Estimates, from a fitted model

Columns: ML-estimated band gap [eV]; ML-estimated mean atomic volume [Å³ per atom]
Mo₃Cs₂As₄O₂₀: 3.0 15.31
Cs1.99K0.01TeF6: 5.1 20.7
Ce6Al2SnS14: 2.1 23.6
Bi₃S₂IO₁₁: 3.3 14.86
Cu₆PSe₅I: 1.7 20.4
HgTlK₃I₈: 2.1 42.0
CaMg0.23Zn1.77N2: 2.0 12.61
Tl₆SeO₁₂: 2.2 13.75
Na3SrMnC3: 1.2 18.45
Sc₁.₂Al₀.₈TiO₅: 3.9 11.31
Fe₂Cr₂Li₂P₆O₂₁: 2.7 11.58
K0.11Rb0.89Ti2BiO6 [P4mm]: 3.3 13.16
Sn₃CrO₆: 2.1 14.74
PrInTe₄ [P4/nbm, No. 125]: 0.58 32.0
HgBa₁.₉₄Ca₀.₀₆CuO₄.₀₇: 1.5 17.89
SrCs₃Te₃: 2.6 48.0